| Crystal | Space group | Case | Method | Remark | Result |
|---|---|---|---|---|---|
| Al$_{2}$Ca$_{5}$P$_{6}$ | Pbam | S$_{P}$ center | ML-hybrid DFT (HSE06) | further charges may be stable | charge-state transition level (0/-) referenced to the VBM 0.93 eV |
| a-ZrO$_{2}$–crystalline WYN$_{2}$ interface, interfacial oxygen 2 nm⁻² | - | - | ML-DFT (r2SCAN) | a learned potential made the glass | W$_{sep}$ (unrelaxed) 3.94 J m-2 |